Approximate values from a learned model for possibly hypothetical materials

ML-DFT-r2SCAN gives KAlO2 [C2/c, monoclinic] an electronic contribution to the dielectric constant from r2SCAN of 2.5.